Surrogate-model predictions

Calculations on In substituting Si and migrating via a Si vacancy with charge +1 in 3C-SiC with ML-r2SCAN yield a long-range migration barrier of 6.79 eV.
With ML-estimated HSE06, we obtain for a Na interstitial beside interstitial H in beta-Ga2O3 (C2/m) a binding energy (positive if they attract) (between neutral defects) of 0.01 eV.
With surrogate HSE06, we obtain for tungsten on the hafnium site next to tungsten substituting for hafnium in ferroelectric orthorhombic HfO2 a fixed-charge binding energy for W_Hf(-3) + W_Hf(-3) → W_Hf–W_Hf(-6) of -0.42 eV.
Calculations on Zn on Ga's site next to interstitial K in zinc-blende GaP with surrogate HSE06 yield a binding energy (positive if they attract) (between neutral defects) of 2.74 eV.
Calculations on Ta on Cu's site next to interstitial Li in Cu2O (Pn-3m) with ML-HSE06 (remark: shallow levels aren't counted) yield a location of ε(+2/+1) above the valence band edge of 1.11 eV.
With ML-HSE06, we obtain for Mg substituting for Si and the Y_Si substitutional defect on neighbouring sites in zircon-type HfSiO4 (remark: shallow levels aren't counted) an energy of the -2/-3 transition above the valence band top of 2.26 eV.
Calculations on Li replacing an Al atom paired with Ti at an Al site in α-Al2O3 with ML-estimated HSE06 (remark: shallow levels aren't counted) yield a ε(0/-1) above the valence band maximum of 1.02 eV.
With ML-estimated r2SCAN, we obtain for Ir-site Re with an adjacent Ir vacancy in fcc Ir a diffusion barrier of 2.64 eV.
Calculations on B on Si's site next to Cl on Si's site in diamond cubic Si with ML-HSE06 yield a complex binding energy, B_Si(-1) + Cl_Si(+2) → B_Si–Cl_Si(+1) of 1.08 eV.
Calculations on O replacing an As atom beside Al in place of one Ga atom in zinc-blende GaAs with ML-predicted HSE06 yield a binding energy with pair and constituents neutral of 0.45 eV.
Calculations on a Mo_Si substitution beside a C atom occupying an O site in zircon, ZrSiO4 with ML-predicted HSE06 (remark: shallow levels aren't counted) yield an energy of the -1/-2 transition below the conduction band bottom of 1.39 eV.
Calculations on the nearest-neighbour configuration of a single Fe interstitial and one Co atom in an interstitial position in diamond-cubic Ge (Fd-3m) with ML-estimated HSE06 yield a binding energy for all-neutral constituents of 0.26 eV.
With estimated HSE06, we obtain for the Be_i defect in the first coordination shell of Ge occupying one Ga site in In0.5Ga0.5As, with In and Ga in alternate (001) planes (the real alloy is mostly random) an association energy for Ge_Ga(+1) + Be_i(+2) + 2 e⁻ → Ge_Ga–Be_i(+1) of -0.13 eV.
With ML-HSE06, we obtain for Y substituting for B beside substitutional C on the B sublattice in BN (F-43m) a binding energy for C_B(-1) + Y_B(0) → C_B–Y_B(-1) of 1.19 eV.
Calculations on Zr at a site normally held by Zn adjacent to the Ga_O substitutional defect in InGaZnO4 (P2/m) (an ordered alloy) with ML-estimated HSE06 (remark: shallow levels aren't counted) yield a (+5/+3) level measured from the valence band maximum of 1.27 eV.
Calculations on an extra, interstitial C atom beside substitutional In on the Zr sublattice in monoclinic ZrO2 with ML-predicted HSE06 yield a complex binding energy for total charge -2 of 0.06 eV.
Calculations on a nearest-neighbor pair of substitutional Te on the F sublattice and substitutional Ga on the Ca sublattice in CaF2 (Fm-3m) with ML-HSE06 (remark: shallow levels aren't counted) yield a 0/-2 transition level relative to the CBM (downward) of 1.52 eV.
With ML-predicted r2SCAN, we obtain for interstitially diffusing Mn in charge state 0 in orthorhombic Si2N2O a kinetic barrier to long-range diffusion of 0.45 eV.
With surrogate HSE06, we obtain for Zn on Al's site next to interstitial Fe in wurtzite AlN a binding energy (positive if they attract) (between neutral defects) of 3.5 eV.
With estimated HSE06, we obtain for substitutional C on the S site and Lu substituting for Mo on neighbouring sites in 2H-MoS2 (P63/mmc) a complex binding energy with E_F at the valence band's top of 0.62 eV.
Calculations on C occupying one S site and Se substituting for S on neighbouring sites in 2H-WS2 with ML-predicted HSE06 yield a E_B (neutral) of 0.07 eV.
Calculations on Zn replacing a Si atom beside a Sn atom occupying a Si site in alpha-quartz SiO2 (P3221) with surrogate HSE06 yield a Fermi-level-dependent binding energy at mid-gap of 0.08 eV.
With surrogate r2SCAN, we obtain for Re(i) in charge state +2 in La2O3 (P-3m1) (hexagonal) a migration barrier of 1.53 eV.
With ML-HSE06, we obtain for the V_O-Na_i complex in bixbyite In2O3 (Ia-3) (remark: shallow levels aren't counted) a E(+3/+2) − E_VBM of 2.23 eV.
Calculations on migration of interstitial Si in WSe2 (P63/mmc) (bulk 2H, charge 0) with ML-r2SCAN yield a migration barrier of 0.96 eV.
Calculations on La_Zn–V_Zn pair, q = -1 in ZnO (wurtzite) with surrogate r2SCAN yield a rate-limiting migration barrier of 1.57 eV.
With estimated r2SCAN, we obtain for the 0 state of Sn_int in rhombohedral YOF a migration barrier of 1.49 eV.
With surrogate HSE06, we obtain for the P-on-Ge substitution paired with a single Li interstitial at nearest-neighbour distance in zinc-blende SiGe (F-43m) (an ordered alloy) (remark: shallow levels aren't counted) a +2/0 level, VBM-referenced of 0.79 eV.
Calculations on Co migration by the interstitial mechanism in AlAs (F-43m) (zinc-blende, charge +2) with ML-predicted HSE06 yield a diffusion barrier of 0.75 eV.
With ML-estimated r2SCAN, we obtain for As on C moving with a neighbouring V_C in TiC (Fm-3m) (rock-salt) an activation energy for migration of 4.36 eV.
With surrogate r2SCAN, we obtain for substitutional Na on the Zr sublattice diffusing with a Zr vacancy in rock-salt ZrN an energy barrier for diffusion (excluding formation) of 3.58 eV.
Calculations on the Ga_Ni–V_Ni complex in orthorhombic NiSi with surrogate r2SCAN yield a rate-limiting migration barrier of 2.45 eV.